# Machine-learning estimates for real and hypothetical materials (not simulated directly)

[ML-r²SCAN+rVV10 with HSE06 band edges] zinc(0001)/single-layer MoSi2N4 junction (remark: this method failed a lab check): Schottky barrier Φ_n = 0.35 eV
[ML-r²SCAN with HSE06 band edges] scandium monosilicide/aluminum nitride (0001) contact (remark: this method failed a lab check): Schottky barrier Φ_n = 2.15 eV
[ML-r2SCAN meta-GGA] (310)-oriented K3YU2Se6 surface in C2/m: ionization potential (IP) = 2.76 eV
[ML-r²SCAN with HSE06 band edges] NaLi3SiO4 in I41/a, substitutional fluorine impurity at the oxygen site (remark: further charges may be stable): (1+/0) thermodynamic transition level above the valence band edge = 5.21 eV
[ML-r²SCAN+rVV10] P6/mmm YSi2(11-20) on P4/nmm Bi2OS2(001) (remark: this method failed a lab check): ideal work of separation = 0.69 J m-2
[ML-r²SCAN+rVV10] SrSc4Pt5 in P4/mmm: incompressibility = 121 GPa
[ML-r²SCAN with hybrid band edges] amorphous La0.6P0.4S1.9 deposited on gallium nitride (remark: a learned potential made the glass; this method failed a lab check): CBO (La0.6P0.4S1.9 minus GaN) = 1.63 eV
[ML-r²SCAN+rVV10] I41/amd SrCu2O2(100) on Pnma Ca2Si(100) (remark: this method failed a lab check): ideal work of separation = 1.85 J m-2
[ML-r2SCAN meta-GGA] HfOs on Ga2AsSb(110): specific interface energy γ_i = 0.86 J m-2
[an ML model of the study of adsorption in HSE06+D4 (starting from r²SCAN's structures)] (11-21)-oriented HfFeIn surface in P-62m: OH adsorption energy (HSE06+D4) = -2.02 eV
[ML-r²SCAN+U] NaPaF6 in Fm-3m: predicted VBM–CBM gap = 5.36 eV
[ML-r2SCAN meta-GGA] LaYFe2Te2O3 in Pmc21, La/Fe site exchange, charge: 0: formation energy of a pair of neighbouring anti-site defects = 2.73 eV